- monoclinic Na3BSe3 (#11), Se antisite on the Na site: ML-hybrid DFT (HSE06) (remark: further charges may be stable) transition level above valence band (+1/0) 0.97 eV
- tetragonal TaPd2Al(110) surface (#119): ML-DFT (r2SCAN) work function 4.51 eV
- orthorhombic Sn3O (#65): ML-DFT (r2SCAN) resistivity at 300 K 25.3 μΩ cm
- orthorhombic CdNiIr(101) surface (#74): an ML model of the study of adsorption in HSE06+D4 (starting from r²SCAN's structures) adsorption energy of H by HSE06+D4 -0.69 eV